Surrogate-model predictions

Q: What does surrogate r2SCAN+rVV10 give for Pmn2_1 Cu3AsS4(010) covered by Fm-3m ZrN(100) (remark: this method failed a lab check: work of separation)?
A: The ideal work of separation (W_sep) is 2 J/m2.

Task: estimate the surrogate r2SCAN+rVV10 result for Im-3m Mo(100) on P-6m2 GaSe(0001) (remark: this method failed a lab check: work of separation).
Answer: ideal work of separation (W_sep) 1.6 J/m2

Q: What does surrogate r2SCAN+rVV10 give for Fm-3m Na2Te(110) on R-3c Al2O3(01-12)?
A: The ideal work of separation (W_sep) is 0.5 J/m2.

Q: What does surrogate r2SCAN+rVV10 give for P6_3/mmc NiAs(10-10) covered by Pm-3m CoGa(111)?
A: The ideal work of separation (W_sep) is 2.9 J/m2.

Task: estimate the surrogate r2SCAN+rVV10 result for Im-3m Na(110) covered by Ccce AuSn4(001).
Answer: ideal work of separation (W_sep) 1.1 J/m2

Task: estimate the surrogate r2SCAN+rVV10 result for Amm2 BaTiO3(010) covered by Pm-3m HfRu(110) (remark: this method failed a lab check: work of separation).
Answer: ideal work of separation (W_sep) 2.3 J/m2

Task: estimate the surrogate r2SCAN+rVV10 result for Pm-3m NiAl(110) covered by P-6m2 MoC(11-20).
Answer: ideal work of separation (W_sep) 3.3 J/m2

Q: What does surrogate r2SCAN+rVV10 give for Fd-3m Si(111) covered by I4/mmm In(101) (remark: this method failed a lab check: work of separation)?
A: The ideal work of separation (W_sep) is 1.7 J/m2.

Task: estimate the surrogate r2SCAN+rVV10 result for P-3m1 Ac2O3(0001) covered by P-6m2 WC(10-10) (remark: this method failed a lab check: work of separation).
Answer: ideal work of separation (W_sep) 1.9 J/m2

Q: What does surrogate r2SCAN+rVV10 give for Pm-3m Cu3Au(110) on P4/nmm SrHCl(001) (remark: this method failed a lab check: work of separation)?
A: The ideal work of separation (W_sep) is 0.5 J/m2.

Q: What does surrogate r2SCAN+rVV10 give for CoSi2(111) covered by Sc(0001) (remark: this method has passed no lab check, and failed one on pairs that react)?
A: The separation work is 3.9 J/m2.

Q: What does surrogate r2SCAN+rVV10 give for Fd-3m Si(110) covered by Cmcm YGe3(021) (remark: this method failed a lab check: work of separation)?
A: The ideal work of separation (W_sep) is 2.1 J/m2.

Q: What does surrogate r2SCAN+rVV10 give for Fm-3m Co(100) covered by Fm-3m Pt(111)?
A: The ideal work of separation (W_sep) is 5.1 J/m2.

Q: What does surrogate r2SCAN+rVV10 give for Fm-3m ErAs(100) on P63/mmc Ti(10-10)?
A: The ideal work of separation (W_sep) is 2.5 J/m2.

Task: estimate the surrogate r2SCAN+rVV10 result for Pnma GeSe(100) covered by R-3m PtCoO2(01-12) (remark: this method failed a lab check: work of separation).
Answer: ideal work of separation (W_sep) 1 J/m2

Task: estimate the surrogate r2SCAN+rVV10 result for F-43m InAs(110) covered by P2_1/m HfS3(001).
Answer: ideal work of separation (W_sep) 0.3 J/m2